Rough figures, taken from calculations and perturbed at random.

Turning to a complex of a substitutional As impurity at the Si site and a substitutional C impurity at the Si site (AsSi–CSi) in zincblende SiGe (F-43m, no. 216, an ordered alloy) (remark: C_Si(0) can rearrange into a lower defect), the approximate HSE binding energy (isolated defects minus complex) for neutral defects amounts to about -0.32 eV.
The short answer is that the approximate r2SCAN (Ansatz, unrelaxed, spin orbit: False) E_seg (bulk → site) for an atom of antimony inserted among 4 Ti and 5 Si neighbours in a void of the amorphous Ti0.50Si0.50 contact film on Si (sample no. 23, site no. 1) is 0.3 eV.
We report the approximate r²SCAN interfacial segregation energy relative to bulk InP for the In0.5Ga0.5As/InP(001) heterojunction with an interfacial Cu interstitial (1.43×10¹⁴ per cm²) as -0.10 eV.
Going by approximate HSE06 + spin-orbit coupling, the change in electron Schottky barrier height for Ga-doped a-Ti0.50Si0.50/Si contact sample 7 (dopant on Si site 2, layer 2, coordination: 1 Ti + 4 Si) should be 0.13 eV.
Evaluating the binding energy (isolated defects minus complex) for Fermi energy at the valence band edge for Mo on W's site next to a vacancy of S in 2H-WS2 (P63/mmc) with approximate HSE gives -0.10 eV.
Turning to Si on Zr's site next to Ta on Zr's site in monoclinic ZrO2 (P21/c), the approximate HSE (2+/+) CTL above the VBM amounts to about 0.47 eV.
When the R-3m Bi(01-12)/P4_2/mnm ZnF2(100) interface (remark: this method failed a lab check: a barrier's change between two metals on one substrate) is treated with approximate r2SCAN+rVV10 with HSE06 band edges, the hole injection barrier is about 5.69 eV.
When a complex of a substitutional Li impurity at the Zn site and a substitutional N impurity at the O site (LiZn–NO) in wurtzite zinc oxide (remark: a level of Li_Zn(0) may be missing; Li_Zn probably holds its hole too weakly here) is treated with approximate HSE, the binding energy (isolated defects minus complex) for neutral defects is about 0.78 eV.
Going by approximate HSE, the binding energy (isolated defects minus complex) for neutral defects for a complex of a missing O atom and a missing O atom (VO–VO) in cubic scandia (Ia-3, no. 206) should be about 0.16 eV.
What does approximate HSE give for the Em (3D) of Cr_i diffusion in zincblende boron arsenide (q=0) (remark: At the highest saddle the closed shell isn't the lowest electronic state; If the spin changes on the way, to 4 unpaired electrons, the barrier in r2SCAN could be as low as 1.86 eV; If the spin changes on the way, to 4 unpaired electrons, the barrier in HSE06 could be as low as 1.51 eV; If the spin changes on the way, to 2 unpaired electrons, the barrier in r2SCAN in the smaller cell could be as low as 2.58 eV)? about 3.4 eV.
Approximate r²SCAN predicts the (2+/+) CTL above the VBM for a missing O atom (VO) in A-lanthana to be about 2.9 eV.
With approximate r2SCAN (VASP, on a learned potential's structure, mesh ang: 32), the ΔE_seg per defect for the Ir Σ11(113) grain boundary with P substituted at the tight site is about -1.35 eV.
In this work, the hole injection barrier for Fm-3m Al(100) on Cmc21 Mg2PN3(100) (remark: this method failed a lab check: a barrier's change between two metals on one substrate) at the approximate r2SCAN+rVV10 with HSE06 band edges level is 2.32 eV.
